Machine-learning estimates, not calculations

Q: What does ML-estimated DFT (r2SCAN) give for Al migration by the interstitial mechanism in ZrO2 [P21/c] (monoclinic, charge +1)?
A: The migration barrier is 2.5 eV.

Task: estimate the surrogate hybrid DFT (HSE06) result for the (Sc_Al–Va_O) defect complex in θ-Al2O3 [C2/m].
Answer: binding energy for (Sc_Al-Va_O)^{0} formed from Sc_Al^{0} + Va_O^{0} (energy released on pairing) 0.33 eV

Q: What does ML-estimated hybrid DFT (HSE06) give for migration of the iron interstitial in GaAs (q = 0)?
A: The migration barrier is 0.51 eV.

Q: What does ML-predicted hybrid DFT (HSE06) give for the (Si_Hf–Li_i) defect complex in monoclinic HfO2 [P2_1/c] (remark: shallow levels aren't counted)?
A: The transition level ε(0/-) measured from the VBM is 4.63 eV.

Task: estimate the ML-estimated hybrid DFT (HSE06) result for the (Zn_Al–Cr_i) defect complex in AlN (remark: shallow levels aren't counted).
Answer: transition level ε(0/-) measured from the VBM 4.54 eV

Q: What does surrogate hybrid DFT (HSE06) give for the (Te_O–C_i) defect complex in MgO?
A: The binding energy for Fermi level at the valence band maximum (energy released on pairing) is -2.39 eV.

Q: What does ML-predicted hybrid DFT (HSE06) give for K on Si's site next to interstitial Cu in α-quartz SiO2 [P3221]?
A: The binding energy for (K_Si-Cu_i)^{+} formed from K_Si^{0} + Cu_i^{+} (energy released on pairing) is 3.12 eV.

Q: What does ML-estimated hybrid DFT (HSE06) give for Mg on Si's site next to Mn on Si's site in 4H-SiC [P63mc]?
A: The binding energy for (Mg_Si-Mn_Si)^{3-} formed from Mg_Si^{2-} + Mn_Si^{-} (energy released on pairing) is -0.91 eV.